compound	space group	theory	remark	result
RbBaLuIrCr6	#216	ML-r²SCAN	-	largest atomic moment 3.3 μB
Li5AgAs2	#194	ML-r2SCAN+rVV10 shifted to the HSE06 gap	-	refractive index at long wavelengths 2.8
Ba3Mg7Au2	#166	ML-r²SCAN	-	universal anisotropy index 0.5
AuInO3(10-11) slab	#194	ML-r2SCAN+U	-	tensile surface stress averaged over directions 0.9 N/m
Ti3Cr6Si4Rh3	#8	ML-r²SCAN	probably metallic, and in good metals electrons carry most of the heat	minimum lattice thermal conductivity 1.4 W/(m K)
KSnYS3	#156	ML-r2SCAN+rVV10	-	electron density of states mass 1.6 m_e
Zr11Ti3Zn6Ir5O3	P-42m	ML-r²SCAN	-	interband ε2 (0.75 eV) 42
Ge10H18N2O8Li	#14	ML-r2SCAN+rVV10	-	elastic constant (C33) 28 GPa